Compound & Symmetry & Theory & Formation energy [eV per atom] \\
\hline
hexagonal CCaSeTi & No. 186 & ML-r²SCAN & -1.09 \\